Estimated by a model fitted to DFT

## HfO2 in Pca21, Sn on Hf's site next to Sn on Hf's site
ML-predicted DFT-HSE06 results
pairing energy (Fermi energy at the conduction band edge, energy cost of separating the pair): -0.18 eV

## AlN, Li–vacancy defect pair (LiAl–VAl)
estimated DFT-HSE06 results
pairing energy (Li_Al^{0} + V_Al^{0} ⇌ (Li_Al–V_Al)^{0}, energy cost of separating the pair): 1.26 eV